Surrogate-model predictions

At the surrogate r2SCAN+rVV10 level, HfS2(0001) [P-3m1] deposited on Tl2O(0001) [R-3m] shows a work of separation of 0.37 J/m². According to surrogate r2SCAN+rVV10, Nb3Ge(100) [Pm-3n] deposited on Sb2Te(0001) [P-3m1] has a work of separation of 2.23 J/m². At the surrogate r2SCAN+rVV10 level, Fm-3m YH2(111) on I41md NbP(001) shows a work of separation of 2.83 J/m². At the surrogate r2SCAN+rVV10 level, TaO2(100) [P42/mnm] deposited on SrAl4O7(110) [C2/c] (remark: this method failed a lab check: work of separation) shows a work of separation of 2.25 J/m². At the surrogate r2SCAN+rVV10 level, Ta2GaC(0001) [P63/mmc] deposited on BN(100) [F-43m] (remark: this method failed a lab check: work of separation) shows a work of separation of 4.42 J/m². According to surrogate r2SCAN+rVV10, SrGa4(103) [I4/mmm] deposited on VB(111) [Cmcm] has a work of separation of 2.43 J/m². At the surrogate r2SCAN+rVV10 level, Ca(111) [Fm-3m] deposited on SnSe2(0001) [P-3m1] (remark: this method failed a lab check: work of separation) shows a work of separation of 2.88 J/m². According to surrogate r2SCAN+rVV10, P63/mmc PtSn(10-11) on P63/mmc PdTe(10-10) has a work of separation of 1.52 J/m². At the surrogate r2SCAN+rVV10 level, TiN(001) on LaGaO3(010) (orthorhombic perovskite structure) (remark: this method failed a lab check: a work of adhesion's change between two substrates) shows a work of separation of 2.96 J/m². According to surrogate r2SCAN+rVV10, LaH2(110) [Fm-3m] deposited on CuInSe2(110) [I-42d] (remark: this method failed a lab check: work of separation) has a work of separation of 1.97 J/m². According to surrogate r2SCAN+rVV10, P63/mmc Ti2InN(0001) on Fm-3m HgPo(100) has a work of separation of 3.29 J/m². According to surrogate r2SCAN+rVV10, Ir(100) [Fm-3m] deposited on YPo(100) [Fm-3m] has a work of separation of 3.35 J/m². According to surrogate r2SCAN+rVV10, Fd-3m ZrMo2(111) on R-3m B6As(01-12) (remark: this method failed a lab check: work of separation) has a work of separation of 4.09 J/m². At the surrogate r2SCAN+rVV10 level, Zn2SnO4(100) [Imma] [spinel (110)] deposited on SiC(110) [F-43m] shows a work of separation of 2.92 J/m². At the surrogate r2SCAN+rVV10 level, Co(10-11) [P63/mmc] deposited on Cu(110) [Fm-3m] shows a work of separation of 3.47 J/m². At the surrogate r2SCAN+rVV10 level, Cu3NbS4(110) [P-43m] deposited on AlGaN2(100) [Pmc21] [wurtzite (11-20)] shows a work of separation of 0.95 J/m². According to surrogate r2SCAN+rVV10, V3Si(100) [Pm-3n] deposited on Ti3InN(100) [Pm-3m] has a work of separation of 3.68 J/m². At the surrogate r2SCAN+rVV10 level, SrSiO3(10-1) [C2/c] deposited on CaAgAs(10-10) [P-62m] shows a work of separation of 0.89 J/m². According to surrogate r2SCAN+rVV10, Cmcm LaRh(010) on Fm-3m CeO2(111) (remark: this method failed a lab check: work of separation) has a work of separation of 1.55 J/m². According to surrogate r2SCAN+rVV10, Fm-3m CaS(100) on P-3m1 AgScSe2(10-10) has a work of separation of 0.53 J/m². At the surrogate r2SCAN+rVV10 level, AlTi4N3(0001) [P63/mmc] deposited on RbHoSe2(11-20) [R-3m] (remark: this method failed a lab check: work of separation) shows a work of separation of 1.71 J/m². At the surrogate r2SCAN+rVV10 level, I4/mmm Ca4As2O(001) on I41/amd HfSiO4(110) shows a work of separation of 0.6 J/m². According to surrogate r2SCAN+rVV10, Pnnm CrB4(001) on Pm-3m Fe4N(110) has a work of separation of 4.5 J/m². At the surrogate r2SCAN+rVV10 level, Cu(111) in contact with BeO(11−20) (wurtzite structure) (remark: this method failed a lab check: a work of adhesion's change between two substrates) shows a work of separation of 0.72 J/m². At the surrogate r2SCAN+rVV10 level, LuIr2(111) [Fd-3m] deposited on CdF2(111) [Fm-3m] (remark: this method failed a lab check: work of separation) shows a work of separation of 1.9 J/m². According to surrogate r2SCAN+rVV10, Pbam PbZrO3(100) on P4/nmm NdOCl(001) has a work of separation of 0.55 J/m². According to surrogate r2SCAN+rVV10, LaOS(110) [Cmce] deposited on Mg2SiO4(100) [Pnma] has a work of separation of 1.36 J/m². At the surrogate r2SCAN+rVV10 level, P4/mmm BaNb4O6(001) on P-3m1 Ta2C(01-11) shows a work of separation of 2.19 J/m². According to surrogate r2SCAN+rVV10, Fe(110) [Im-3m] deposited on PdAs2(110) [Pa-3] has a work of separation of 2.82 J/m². According to surrogate r2SCAN+rVV10, Pt(100) [Fm-3m] deposited on PrHg(110) [Pm-3m] has a work of separation of 4.19 J/m². According to surrogate r2SCAN+rVV10, La(001) on HfO2(−111) (baddeleyite structure) (remark: this method failed a lab check: a work of adhesion's change between two substrates) has a work of separation of 1.55 J/m². At the surrogate r2SCAN+rVV10 level, Os(10-11) [P63/mmc] deposited on YGa2(10-11) [P6/mmm] shows a work of separation of 3.95 J/m².